# Output of a DFT surrogate for real and hypothetical materials (not calculations)

ML-r2SCAN+rVV10 run on C10H6Br4I2CuN2 (space group C2/c, no. 15) finished: splitting between the top valence band and the next same-spin band = 0.010 eV